1. ZrSc3 [Immm]: ML-r2SCAN meta-GGA Drude plasma frequency 2.8 eV
2. Zn3Pt4Mn [P3]: ML-r2SCAN meta-GGA Drude plasma frequency 3.6 eV
3. AuPt2CaO6 [Cmmm]: ML-r2SCAN meta-GGA Drude plasma frequency 2.1 eV
4. Cu4SnSi2 [P21/m]: ML-r2SCAN meta-GGA Drude plasma frequency 5.2 eV
5. Pt2Ba6P [C2/m]: ML-r2SCAN+rVV10 Drude plasma frequency 1.7 eV
6. BiSc6As2S3 [C2/m]: ML-r2SCAN meta-GGA Drude plasma frequency 3.3 eV
7. SnGa3 [P63/mmc]: ML-r2SCAN meta-GGA Drude plasma frequency 9.8 eV
8. Ni5FeAl2 [I4/mmm]: ML-r2SCAN meta-GGA Drude plasma frequency 3.6 eV
9. Ga9Y3Li2 [Immm]: ML-r2SCAN, from the Fermi surface average plasma frequency 3.8 eV
10. TaNp4HfB12 [P-42m]: ML-r2SCAN meta-GGA Drude plasma frequency 1.7 eV
11. Ag2Co4Zn4Sc17La5 [Imm2]: ML-r2SCAN meta-GGA Drude plasma frequency 1.4 eV
12. Ir3Fe2Al [Cmmm]: ML-r2SCAN meta-GGA Drude plasma frequency 3.6 eV
13. In3Ag8O6 [P-3]: ML-r2SCAN meta-GGA Drude plasma frequency 3.0 eV
14. CoNb4Si [I422]: ML-r2SCAN meta-GGA Drude plasma frequency 2.5 eV
15. Ba2Pd6AsNi [Fm-3m]: ML-r2SCAN meta-GGA Drude plasma frequency 2.5 eV
16. La4NiSb5 [Cmcm]: ML-r2SCAN+rVV10 Drude plasma frequency 2.4 eV